# Machine-learning estimates (not calculations)

Rb4Cd2WO2F10 (Pm) by ML-r2SCAN+rVV10 -> hole eff. mass 2.7 m₀
Na6WP4 (P63mc), (10-12) surface, from the bulk band edges by ML-DFT-r2SCAN -> VBM depth below vacuum 2.9 eV
amorphous As45Ca41P14 oxynitride with 16% N by ML-DFT-r2SCAN (remark: a learned potential made the glass) -> static dielectric constant ε0 11
lanthanum magnesium telluride (La5Mg2Te2) (Cmce, no. 64) by ML-r2SCAN+rVV10 -> E_f -0.8 eV/atom
barium indium nitride (Ba3InN) (Amm2, no. 38) by ML-r2SCAN, quasi-harmonic to first order -> αV/3 at 300 K (r2SCAN) 17 ppm/K
Ag3Te2Se4 (C2/m, no. 12) by ML-r2SCAN+rVV10 (remark: without LO-TO splitting) -> maximum zone-center phonon frequency (no LO-TO splitting) 198 cm^-1
amorphous Al18.5Si12.2Zn8.6O60.7 by ML-DFT-r2SCAN (remark: a learned potential made the glass) -> static dielectric constant ε0 8
BaTiO3/SrHf0.75Ti0.25O3 interface on a (001) GdScO3 substrate by an ML model of a dielectric-dependent hybrid + SOC (remark: this method failed a lab check) -> valence band offset (BaTiO3 relative to SrHf0.75Ti0.25O3) 0.7 eV
In0.8125Al0.125Ga0.0625As/Al0.75Ga0.25Sb on In0.125Al0.875Sb(001) by ML-HSE06 + SOC (remark: this method failed a lab check) -> valence band offset (In0.8125Al0.125Ga0.0625As relative to Al0.75Ga0.25Sb) -0.2 eV
La21Ti16Ag14C5N10 (R-3m, no. 166) by ML-DFT-r2SCAN -> estimated band gap Eg 0.0 eV
(10-11)-oriented K2SiB6O12 surface (R-3c, no. 167) by ML-r2SCAN+rVV10 -> VBM depth below vacuum 6.1 eV
CoLuO3 (C2/c) by ML-DFT-r2SCAN -> bulk modulus B 188 GPa
Ru(10-11)/ML MoSi2N4 by ML-r2SCAN+rVV10 -> unrelaxed work of adhesion 0.6 J m⁻²
Al21CuTeW14Se14 (C2/m, no. 12) by ML-r2SCAN+rVV10 -> shear modulus G 34 GPa
Tl(0001)/ML WSSe (S side down) by ML-r2SCAN+rVV10 with HSE06 band edges (remark: this method failed a lab check) -> φBn 0.2 eV
Sr3GeO5 (P4/ncc, no. 130), substitutional chromium impurity at the germanium site by ML-r2SCAN with HSE06 band edges (remark: further charges may be stable) -> trap level Et − Ev (1-/0) 3.4 eV
Cs2NbMo6AuSe7S3 (P-6, no. 174) by ML-r2SCAN+rVV10 -> E_f -0.9 eV/atom
amorphous Si22.6Al10.1Sr4.9O56.8N5.6 by ML-DFT-r2SCAN (remark: a learned potential made the glass) -> estimated band gap including tail states 3.9 eV
B6AsP5 (P-62m, no. 189) by ML-HSE06 with spin-orbit coupling -> estimated band gap Eg 1.5 eV
cubic V3Sb(111)/hexagonal BN(0001) interface by ML-r2SCAN+rVV10 with HSE06 band edges (remark: this method failed a lab check) -> φBn 1.9 eV
hafnium nickel oxide (Hf4Ni2O) (Fd-3m, no. 227), (210) slab by ML-DFT-r2SCAN -> work function 3.7 eV
TaNb14W intermetallic (Cmmm, no. 65) by ML-DFT-r2SCAN -> electrical resistivity at 300 K 23 μΩ cm
Ti/GaAsSb (Sb fraction 0.3125) interface on a (001) GaAs substrate by ML-HSE06 + SOC (remark: this method failed a lab check) -> conduction band offset (GaAs0.6875Sb0.3125 relative to Ti) -0.1 eV
Y(OH)2Cl (Cc, no. 9) by ML-DFT-r2SCAN -> high-frequency dielectric constant ε∞ (r2SCAN) 3.2